Surrogate-model predictions

wurtzite zinc(II) oxide, interstitial Co atom complexed with Zn-site As by ML-predicted HSE06 (remark: shallow levels aren't counted) => transition level ε(2+/+) measured down from the CBM 0.28 eV
monoclinic HfO2 (space group P21/c), Lu on Hf's site next to Mg on Hf's site by ML-predicted HSE06 (remark: shallow levels aren't counted) => transition level ε(0/−) measured down from the CBM 4.75 eV
h-boron nitride, interstitial Co atom complexed with B-site La by ML-predicted HSE06 (remark: shallow levels aren't counted) => transition level ε(0/−) measured down from the CBM 0.63 eV
alpha-quartz silicon dioxide (space group P3221, No. 154), Si-site Sn complexed with Si-site Ga by surrogate HSE06 (remark: shallow levels aren't counted) => transition level ε(−/2−) measured down from the CBM 0.49 eV
4H-silicon carbide, C-site S complexed with Si-site Mg by ML-predicted HSE06 (remark: shallow levels aren't counted) => transition level ε(+/0) measured down from the CBM 2.8 eV
monoclinic ZrO2 (space group P21/c), In on Zr's site next to N on O's site by ML-predicted HSE06 (remark: shallow levels aren't counted) => transition level ε(6+/4+) measured down from the CBM 4.88 eV
HfZrO4 (space group Pc), Ge on Hf's site next to interstitial F, an ordered alloy by ML-estimated HSE06 (remark: shallow levels aren't counted) => transition level ε(2+/+) measured down from the CBM 5.12 eV
wurtzite gallium(III) nitride (space group P63mc, No. 186), N self-interstitial complexed with Ga-site Ca by estimated HSE06 (remark: shallow levels aren't counted) => transition level ε(2+/+) measured down from the CBM 2.33 eV
A-lanthanum(III) oxide, interstitial Li atom complexed with O-site F by ML-HSE06 (remark: shallow levels aren't counted) => transition level ε(2+/0) measured down from the CBM 0.56 eV